1. NaGa3Ir2Nb2O12 [No. 6]: ML-DFT-r2SCAN energy of cohesion 5.60 eV/atom
2. Fr2Cr2PuS6 [No. 12]: ML-r2SCAN shifted to the HSE06 gap refractive index at a wavelength of 589 nm 2.68
3. V6Ni5Pt9 [Cmmm]: ML-DFT-r2SCAN transverse sound velocity 2.79 km/s
4. Li2Cd3As2P2O14 [No. 2]: ML-DFT-r2SCAN effective LO phonon energy ħω_LO 51.5 meV